Surrogate-model predictions

| Crystal | Space group | System | Method | Result |
|---|---|---|---|---|
| 4H-SiC | - | As_Si-Br_Si pair | estimated HSE06 | fixed-charge binding energy (q = 0) 0.66 eV |
| Si | Fd-3m | bromine migration by the vacancy mechanism, diamond-cubic, on Si's site, paired with a vacancy of Si, charge -1 | surrogate r2SCAN | hopping barrier for long-range diffusion 1.86 eV |
| HfZrO4 | Pc | nearest-neighbor pair of substitutional Sc on the Hf sublattice and In substituting for Hf, an ordered alloy | ML-HSE06 | binding energy (positive if they attract) (between neutral defects) 0.85 eV |
| wurtzite ZnO | P63mc | Ca_Zn-Ga_Zn pair | ML-HSE06 | binding energy, neutral complex from neutral partners 0.05 eV |
| alpha-Al2O3 | - | single Sn atom replacing Al immediately neighbouring the C_i defect | ML-estimated HSE06 | stabilization energy of the pair in Sn_Al(+1) + C_i(-1) → Sn_Al–C_i(0) 1.29 eV |
| hexagonal GeO2 | - | nearest-neighbor pair of a Mn interstitial and a F_i interstitial | ML-HSE06 | pair binding energy for a Fermi level at the conduction band's bottom 0.17 eV |
| HfO2 | P21/c | interstitial Cr atom, q = +2, monoclinic | ML-estimated r2SCAN | migration barrier 2.82 eV |
| Al | - | P_Al with a neighbouring V_Al, fcc | ML-r2SCAN | diffusion barrier 0.88 eV |